Mg1 O6 Si1 Y2 in Cmc21 | ML-r2SCAN+U | elastic shear modulus: 62 GPa
(110) Ge1 Sr1 Tl4 surface in Cmmm | ML-DFT-r2SCAN | NH2 adsorption energy (r2SCAN): -0.13 eV
Nb6WMo in Cmmm | ML-DFT-r2SCAN | resistivity ρ at 300 K: 13.9 micro-ohm cm
GaAsP (6.25% P)/AlAs heterojunction, strained to AlP0.25Sb0.75 (001) | ML-HSE06 with spin–orbit coupling (remark: this method failed a lab check) | band offset CBM(AlAs) − CBM(GaAs0.9375P0.0625): 0.45 eV